Values estimated by a neural network for possibly hypothetical materials.

At the ML-r2SCAN+rVV10 level, melt-quenched amorphous aluminum magnesium zirconium oxide (Al0.72Mg0.14Zr0.14O1.5) (remark: a learned potential made the glass) shows a Young's modulus (Y) of 147 GPa. At the ML-r2SCAN+rVV10 level, melt-quenched amorphous yttrium gallium tin oxide (Y0.72Ga0.23Sn0.05O1.525) (remark: a learned potential made the glass) shows a Young's modulus (Y) of 113 GPa. According to ML-DFT (r2SCAN), melt-quenched amorphous Ta-N (22 at.% N, balance Ta) (remark: a learned potential made the glass; the modulus is about 15% above a fully relaxed glass's) has a Young's modulus (Y) of 202 GPa. According to ML-r2SCAN+rVV10, amorphous Mg48Sn45W7 oxide (remark: a learned potential made the glass) has a Young's modulus (Y) of 124 GPa. At the ML-r2SCAN+rVV10 level, amorphous Al45B32Zr23 oxide (remark: a learned potential made the glass) shows a Young's modulus (Y) of 114 GPa. According to ML-r2SCAN+rVV10, melt-quenched amorphous tellurium strontium tantalum aluminum oxide (Te0.52Sr0.27Ta0.13Al0.08O1.755) (remark: a learned potential made the glass) has a Young's modulus (Y) of 48.1 GPa. At the ML-DFT (r2SCAN) level, a-Fe-Nb-Zr (27 at.% Nb and 10 at.% Zr, balance Fe) (remark: a learned potential made the glass; the modulus is about 15% above a fully relaxed glass's) shows a Young's modulus (Y) of 121 GPa. At the ML-DFT (r2SCAN) level, amorphous Ni72B12P8Si8 (remark: a learned potential made the glass; the modulus is about 15% above a fully relaxed glass's) shows a Young's modulus (Y) of 130 GPa. According to ML-r2SCAN+rVV10, amorphous Si65Ta35 oxynitride with 45% N (remark: a learned potential made the glass) has a Young's modulus (Y) of 132 GPa. According to ML-r2SCAN+rVV10, melt-quenched amorphous SiC32.333 (mass density 2.487 g cm⁻³) (remark: a learned potential made the glass) has a Young's modulus (Y) of 333 GPa. According to ML-r2SCAN+rVV10, melt-quenched amorphous silicon lanthanum magnesium oxide (Si0.5La0.35Mg0.15O1.675) (remark: a learned potential made the glass) has a Young's modulus (Y) of 81 GPa. According to ML-r2SCAN+rVV10, melt-quenched amorphous lanthanum germanium tin oxide (La0.54Ge0.23Sn0.23O1.73) (remark: a learned potential made the glass) has a Young's modulus (Y) of 84 GPa. At the ML-r2SCAN+rVV10 level, melt-quenched amorphous tantalum gallium titanium oxide (Ta0.69Ga0.16Ti0.15O2.265) (remark: a learned potential made the glass) shows a Young's modulus (Y) of 92 GPa. According to ML-r2SCAN+rVV10, melt-quenched amorphous boron lanthanum phosphorus oxide (B0.67La0.19P0.14O1.64) (remark: a learned potential made the glass) has a Young's modulus (Y) of 52.7 GPa. According to ML-r2SCAN+rVV10, melt-quenched amorphous N-Ta (47 at.% Ta, balance N, mass density 2.450 g cm⁻³) (remark: a learned potential made the glass) has a Young's modulus (Y) of 244 GPa. According to ML-r2SCAN+rVV10, melt-quenched amorphous Hf32.3Zr3.4Mg1.9O40.6N21.8 (remark: a learned potential made the glass) has a Young's modulus (Y) of 161 GPa.